Output of a DFT surrogate for possibly hypothetical materials

Compound	Symmetry	Method	Absorptive part of the interband relative permittivity at 3 eV
Al<sub>4</sub>Au<sub>3</sub>Ca<sub>2</sub>Si	P-4m2, no. 115	ML-DFT (r2SCAN)	11.9
ZnMg<sub>5</sub>Y<sub>6</sub>	Pmmm, no. 47	ML-DFT (r2SCAN)	10.1
Ni<sub>2</sub>Ca<sub>3</sub>P<sub>3</sub>	Cmcm, no. 63	ML-DFT (r2SCAN)	8.0
Ni<sub>4</sub>Ca<sub>3</sub>Ge<sub>4</sub>	P-62m, no. 189	ML-DFT (r2SCAN)	8.1